Estimated by a model fitted to DFT

{"compound": "CaCu5-type ThIr5 (10-10) grown on orthorhombic YGe (001)", "method": "estimated r2SCAN+rVV10", "separation work [J/m^2]": 3.91}
{"compound": "MAX-phase Zr2InN (0001) grown on trigonal Ti3O (0001)", "method": "estimated r2SCAN+rVV10", "separation work [J/m^2]": 4.01}
{"compound": "hexagonal BaNiO3 (10-10) grown on α-SnWO4 (010)", "method": "estimated r2SCAN+rVV10", "separation work [J/m^2]": 1.49}
{"compound": "cubic BaSe (100) grown on PbFCl-type NdOCl (001)", "method": "estimated r2SCAN+rVV10", "separation work [J/m^2]": 0.26}
{"compound": "tetragonal MgH2 (100) grown on orthorhombic Zn2SnO4 (010) [spinel (110)]", "method": "estimated r2SCAN+rVV10", "separation work [J/m^2]": 2.72}
{"compound": "Pnma Nb2C(011) on Pm-3m ThTe(110)", "method": "estimated r2SCAN+rVV10", "separation work [J/m^2]": 2.08}
{"compound": "cubic AlP (110) grown on tetragonal BaWO4 (001)", "method": "estimated r2SCAN+rVV10", "separation work [J/m^2]": 0.85}
{"compound": "cubic MgAu (110) grown on trigonal Ni2In3 (10-10)", "method": "estimated r2SCAN+rVV10", "separation work [J/m^2]": 2.11}
{"compound": "Cmcm CrB(010) on P63mc CuI(10-10)", "method": "estimated r2SCAN+rVV10", "remark": "this method failed a lab check: work of separation", "separation work [J/m^2]": 2.21}
{"compound": "P-3m1 Ge2Sb2Te5(0001) on Pca21 HfO2(100)", "method": "estimated r2SCAN+rVV10", "separation work [J/m^2]": 0.35}
{"compound": "orthorhombic Pd2B (010) grown on cubic LaMg (110)", "method": "estimated r2SCAN+rVV10", "separation work [J/m^2]": 3.02}
{"compound": "tetragonal TiGa3 (001) grown on cubic AlP (110)", "method": "estimated r2SCAN+rVV10", "remark": "this method failed a lab check: work of separation", "separation work [J/m^2]": 1.82}
{"compound": "hexagonal TlInS2 (10-12) grown on orthorhombic perovskite NaMgF3 (001)", "method": "estimated r2SCAN+rVV10", "separation work [J/m^2]": 0.5}
{"compound": "Ir (001) in contact with TaC (001) (rock salt type)", "method": "estimated r2SCAN+rVV10", "remark": "this method has passed no lab check, and failed one on pairs that react", "ideal work of separation (W_sep) [J/m^2]": 4.16}
{"compound": "tetragonal Sn (100) grown on orthorhombic Nb2C (100)", "method": "estimated r2SCAN+rVV10", "separation work [J/m^2]": 2.88}
{"compound": "Zn (0001) in contact with Ni2Si (100) (Co2Si type)", "method": "estimated r2SCAN+rVV10", "remark": "this method has passed no lab check, and failed one on pairs that react", "ideal work of separation (W_sep) [J/m^2]": 2.59}
{"compound": "orthorhombic KO (010) grown on tetragonal CuGaSe2 (110)", "method": "estimated r2SCAN+rVV10", "separation work [J/m^2]": 0.42}
{"compound": "Fm-3m NaF(100) on Fd-3m Ca2Ta2O7(100)", "method": "estimated r2SCAN+rVV10", "separation work [J/m^2]": 0.35}
{"compound": "hexagonal Y5Ge3 (0001) grown on cubic NiAl (110)", "method": "estimated r2SCAN+rVV10", "separation work [J/m^2]": 2.36}
{"compound": "tetragonal Sn (101) grown on hexagonal Sc5Si3 (10-10)", "method": "estimated r2SCAN+rVV10", "separation work [J/m^2]": 2.33}
{"compound": "Fm-3m NiSi2(110) on Pnma YAlO3(001)", "method": "estimated r2SCAN+rVV10", "remark": "this method failed a lab check: work of separation", "separation work [J/m^2]": 1.34}
{"compound": "oP10-CrB4 (001) grown on wurtzite-derived Mg2PN3 (100)", "method": "estimated r2SCAN+rVV10", "remark": "this method failed a lab check: work of separation", "separation work [J/m^2]": 1.86}
{"compound": "scheelite CaWO4 (101) grown on loellingite FeAs2 (001)", "method": "estimated r2SCAN+rVV10", "separation work [J/m^2]": 0.77}
{"compound": "Fm-3m Ag(111) on P4/mbm RbAlF4(001)", "method": "estimated r2SCAN+rVV10", "remark": "this method failed a lab check: work of separation", "separation work [J/m^2]": 0.16}